A fitted model's guesses for known or invented materials (not calculations).

Q: What does ML-r²SCAN with HSE06 band edges give for a ScIr2/Si(111) Schottky junction (remark: this method failed a lab check)?
A: The hole Schottky barrier is 0.61 eV.

Q: What does ML-r²SCAN with HSE06 band edges give for a W5Si3/InGaP2(001) Schottky junction (remark: this method failed a lab check)?
A: The hole Schottky barrier is 0.92 eV.

Q: What does ML-r²SCAN with HSE06 band edges give for Mo on GaN(0001) (remark: this method failed a lab check)?
A: The hole Schottky barrier is 2.33 eV.

Q: What does ML-r²SCAN with HSE06 band edges give for a TiSi/diamond(110) Schottky junction (remark: this method failed a lab check)?
A: The hole Schottky barrier is 1.06 eV.

Task: estimate the ML-r²SCAN with HSE06 band edges result for NiZn on Si(110) (remark: this method failed a lab check).
Answer: hole Schottky barrier 0.63 eV

Task: estimate the ML-r²SCAN with HSE06 band edges result for a CrB/c-BN(001) Schottky junction (remark: this method failed a lab check).
Answer: hole Schottky barrier 2.82 eV

Q: What does ML-r²SCAN with HSE06 band edges give for a ScZn/Ge(001) Schottky junction (remark: this method failed a lab check)?
A: The hole Schottky barrier is 0.37 eV.

Q: What does ML-r²SCAN with HSE06 band edges give for a BaSi/CdS(10-10) Schottky junction (remark: this method failed a lab check)?
A: The hole Schottky barrier is 2.27 eV.

Q: What does ML-r²SCAN with HSE06 band edges give for a RhAs/GaN(10-10) Schottky junction (remark: this method failed a lab check)?
A: The hole Schottky barrier is 2.05 eV.

Task: estimate the ML-r²SCAN with HSE06 band edges result for a ScZn12/Si(001) Schottky junction, with Au segregation (remark: this method failed a lab check).
Answer: hole Schottky barrier 0.75 eV

Task: estimate the ML-r²SCAN with HSE06 band edges result for a PtGa2/GaN(10-10) Schottky junction (remark: this method failed a lab check).
Answer: hole Schottky barrier 1.98 eV

Q: What does ML-r²SCAN with HSE06 band edges give for a LaS/AlGaAs2(110) Schottky junction (remark: this method failed a lab check)?
A: The hole Schottky barrier is 0.67 eV.

Q: What does ML-r²SCAN with HSE06 band edges give for a ScZn12/F-terminated diamond(111) Schottky junction (remark: this method failed a lab check)?
A: The hole Schottky barrier is 4.58 eV.

Task: estimate the ML-r²SCAN with HSE06 band edges result for a Zr2Pd/6H-SiC(000-1) Schottky junction (remark: this method failed a lab check).
Answer: hole Schottky barrier 1.99 eV

Task: estimate the ML-r²SCAN with HSE06 band edges result for a ScRh/diamond(111) Schottky junction (remark: this method failed a lab check).
Answer: hole Schottky barrier 1.26 eV

Q: What does ML-r²SCAN with HSE06 band edges give for Zr3Cu4Si2 on CdTe(001) (remark: this method failed a lab check)?
A: The hole Schottky barrier is 0.87 eV.